Estimates for ideal, clean interfaces

Q: What does ML-predicted r²SCAN+rVV10 give for Fm-3m CsH (100) grown on P-3m1 CaCd2P2 (0001)?
A: The W_sep is 0.63 J m⁻².

Q: What does ML-predicted r²SCAN+rVV10 give for Pnma Ir3Si4 (100) grown on P-3m1 SiTe2 (01-11)?
A: The W_sep is 1.64 J m⁻².

Task: estimate the ML-predicted r²SCAN+rVV10 result for Im-3m K(110) on Pnma SrZnO2(001) (remark: this method failed a lab check: work of separation).
Answer: W_sep 0.68 J m⁻²

Q: What does ML-predicted r²SCAN+rVV10 give for Fm-3m Au (111) grown on P21/m Zn3Mo2O9 (001) (remark: this method failed a lab check: work of separation)?
A: The W_sep is 0.75 J m⁻².

Task: estimate the ML-predicted r²SCAN+rVV10 result for Pb (001)/PbF2 (110) (fluorite structure) (remark: this method failed a lab check: a work of adhesion's change between two substrates).
Answer: W_sep 0.33 J m⁻²

Task: estimate the ML-predicted r²SCAN+rVV10 result for Pm-3m Sr3SnO(100) on P63/mmc Tb(10-10).
Answer: W_sep 1.45 J m⁻²

Q: What does ML-predicted r²SCAN+rVV10 give for Fm-3m DyH2 (111) grown on Pm-3m PdCu3 (100)?
A: The W_sep is 2.47 J m⁻².

Q: What does ML-predicted r²SCAN+rVV10 give for P6/mmm NdGa2 (0001) grown on Pnma IrGe (101)?
A: The W_sep is 3.32 J m⁻².

Task: estimate the ML-predicted r²SCAN+rVV10 result for P6/mmm YCo5 (11-21) grown on Fm-3m Rh (111).
Answer: W_sep 4.32 J m⁻²

Q: What does ML-predicted r²SCAN+rVV10 give for P42/mnm RuO2 (110) grown on Fmmm Cs2P3 (111) (remark: this method failed a lab check: work of separation)?
A: The W_sep is 0.85 J m⁻².

Q: What does ML-predicted r²SCAN+rVV10 give for Pm-3m HfRu (100) grown on Fm-3m DyH2 (111)?
A: The W_sep is 3.04 J m⁻².

Q: What does ML-predicted r²SCAN+rVV10 give for P63/m Nb3Te4 (10-10) grown on P6/mmm YB2 (10-10)?
A: The W_sep is 2.62 J m⁻².

Task: estimate the ML-predicted r²SCAN+rVV10 result for P63/m Nb3S4 (10-10) grown on Fm-3m Pt (111).
Answer: W_sep 2.42 J m⁻²

Q: What does ML-predicted r²SCAN+rVV10 give for R-3m Sb (0001) grown on Pna21 CdP2 (100) (remark: this method failed a lab check: work of separation)?
A: The W_sep is 0.46 J m⁻².

Task: estimate the ML-predicted r²SCAN+rVV10 result for R-3c Zr3O (10-11) grown on Fm-3m BaO (100) (remark: this method failed a lab check: work of separation).
Answer: W_sep 1.39 J m⁻²

Task: estimate the ML-predicted r²SCAN+rVV10 result for Im-3m Nb (110) grown on I222 Ag2BaSnS4 (100) (remark: this method failed a lab check: work of separation).
Answer: W_sep 2.59 J m⁻²